## Fm-3m ZrN(100) on P63/mmc V2GaC(0001)
ML-r2SCAN+rVV10 results
work function difference (ZrN minus V2GaC): -2.69 eV

## Cr3Si(100) (Pm-3n)/Pd7Se2(001) (P2_1/c) junction
ML-r2SCAN+rVV10 results
work function difference (Cr3Si minus Pd7Se2): -0.76 eV

## In(001) (I4/mmm)/MnAl(101) (P4/mmm) junction
ML-r2SCAN+rVV10 results
work function difference (In minus MnAl): -0.57 eV

## ZrC(100) (Fm-3m)/Pd4S(110) (P-42_1c) junction, coincidence cell 4
ML-r2SCAN+rVV10 results
work function difference (ZrC minus Pd4S): -0.76 eV

## C(0001) (P6_3/mmc)/HfN(100) (Fm-3m) junction
ML-r2SCAN+rVV10 results
work function difference (C minus HfN): 2.22 eV

## PdTe2(0001) (P-3m1)/Fe3Al(100) (Fm-3m) junction
ML-r2SCAN+rVV10 results
work function difference (PdTe2 minus Fe3Al): 0.81 eV

## Ni3C(01-12) (R-3c)/PtSn(10-10) (P6_3/mmc) junction
ML-r2SCAN+rVV10 results
work function difference (Ni3C minus PtSn): 0.16 eV

## TiC(100) (Fm-3m)/MoO2(100) (P4_2/mnm) junction
ML-r2SCAN+rVV10 results
work function difference (TiC minus MoO2): -1.64 eV

## YZn(111) (Pm-3m)/TiSi2(010) (Fddd) junction
ML-r2SCAN+rVV10 results
work function difference (YZn minus TiSi2): -1.11 eV

## Sr(0001) (P6_3/mmc)/Pd3Sn(111) (Pm-3m) junction
ML-r2SCAN+rVV10 results
work function difference (Sr minus Pd3Sn): -1.97 eV

## Pd(110) (Fm-3m)/Ta(110) (Im-3m) junction
ML-r2SCAN+rVV10 results
work function difference (Pd minus Ta): -0.06 eV

## ZrTe3(101) (P2_1/m)/Ni3Sn4(20-1) (C2/m) junction
ML-r2SCAN+rVV10 results
work function difference (ZrTe3 minus Ni3Sn4): 0.35 eV

## P4/mbm Mo3B2(100) on Fm-3m Au(100), fit 3
ML-r2SCAN+rVV10 results
work function difference (Mo3B2 minus Au): -0.86 eV

## Nb2C(100) (Pnma)/PdSb(100) (Fm-3m) junction
ML-r2SCAN+rVV10 results
work function difference (Nb2C minus PdSb): -1.20 eV

## P3121 IrGe4(0001) on I4/mmm MoSi2(001), fit 2
ML-r2SCAN+rVV10 results
work function difference (IrGe4 minus MoSi2): 0.03 eV

## Fm-3m TaN(100) on P4/mbm Hf3Si2(111)
ML-r2SCAN+rVV10 results
work function difference (TaN minus Hf3Si2): -1.02 eV

## PtAl(100) (P2_13)/MnGa(101) (P4/mmm) junction
ML-r2SCAN+rVV10 results
work function difference (PtAl minus MnGa): 0.01 eV

## Zr3Te(110) (I-4)/TaN(100) (Fm-3m) junction
ML-r2SCAN+rVV10 results
work function difference (Zr3Te minus TaN): 0.34 eV

## YSi2(10-10) (P6/mmm)/Ti2InN(0001) (P6_3/mmc) junction
ML-r2SCAN+rVV10 results
work function difference (YSi2 minus Ti2InN): -0.19 eV

## CaAg(001) (Cmcm)/LaPt2(111) (Fd-3m) junction
ML-r2SCAN+rVV10 results
work function difference (CaAg minus LaPt2): -0.61 eV

## P-6m2 WC(10-10) on P63/mcm Mn5Ge3(10-10)
ML-r2SCAN+rVV10 results
work function difference (WC minus Mn5Ge3): 0.84 eV

## Nb5Ge3(110) (I4/mcm)/C(0001) (P6_3/mmc) junction
ML-r2SCAN+rVV10 results
work function difference (Nb5Ge3 minus C): -0.33 eV

## TmMg(100) (Pm-3m)/CoAl(110) (Pm-3m) junction
ML-r2SCAN+rVV10 results
work function difference (TmMg minus CoAl): -1.84 eV

## Imma BaAg2(011) on R-3m PdCoO2(01-12)
ML-r2SCAN+rVV10 results
work function difference (BaAg2 minus PdCoO2): -2.83 eV

## Ho(0001) (P6_3/mmc)/HoMg(110) (Pm-3m) junction
ML-r2SCAN+rVV10 results
work function difference (Ho minus HoMg): -0.41 eV

## Ta(100) (Im-3m)/Zr2Se(100) (Pnnm) junction
ML-r2SCAN+rVV10 results
work function difference (Ta minus Zr2Se): 0.02 eV

## TbAs(100) (Fm-3m)/BaAg2(011) (Imma) junction
ML-r2SCAN+rVV10 results
work function difference (TbAs minus BaAg2): 1.68 eV

## Al(111) (Fm-3m)/MnIr(110) (P4/mmm) junction
ML-r2SCAN+rVV10 results
work function difference (Al minus MnIr): -0.71 eV

## Li(111) (Im-3m)/Ti3InN(100) (Pm-3m) junction
ML-r2SCAN+rVV10 results
work function difference (Li minus Ti3InN): -0.76 eV

## Fe3O4(100) (Fd-3m)/LiPd(10-10) (P-6m2) junction
ML-r2SCAN+rVV10 results
work function difference (Fe3O4 minus LiPd): 0.06 eV

## TiAl3(001) (I4/mmm)/NbAs2(10-1) (C2/m) junction
ML-r2SCAN+rVV10 results
work function difference (TiAl3 minus NbAs2): -0.78 eV

## ThRh3(111) (Pm-3m)/Pt2Ge3(100) (Pnma) junction
ML-r2SCAN+rVV10 results
work function difference (ThRh3 minus Pt2Ge3): -0.77 eV